Machine-learning estimates, not calculations

formula  functional  remark  work of separation [J/m²]
Cr(100) (Im3̄m)/PbF₂(111) (Fm3̄m)  surrogate r2SCAN+rVV10  this method failed a lab check: work of separation  1.07